Machine-learning estimates, not calculations

We ran ML-hybrid DFT (HSE06) on a complex of sulfur at the oxygen position and carbon at the hafnium position in monoclinic HfO₂ and found that its binding energy (positive if they attract) (C_Hf(0) + S_O(+6) → C_Hf–S_O(+6)) is 3.97 eV.
When a complex of yttrium at the zirconium position and tellurium at the oxygen position in HfO₄Zr (Pc, No. 7) (modeled as an ordered alloy) is calculated with ML-predicted hybrid DFT (HSE06) (remark: shallow levels aren't counted), the transition level above valence band (+1/-1) is 2.2 eV.
We ran ML-hybrid DFT (HSE06) on B on C's site next to Mo on C's site in 4H-SiC (P63mc) and found that its binding energy (positive if they attract) (B_C(-1) + Mo_C(0) → B_C–Mo_C(-1)) is 0.3 eV.
When a complex of chlorine at the oxygen position and beryllium at the aluminum position in alpha-Al₂O₃ (R3̄c, No. 167) is calculated with ML-estimated hybrid DFT (HSE06), the binding energy (positive if they attract) (Fermi level at mid-gap) is 1.54 eV.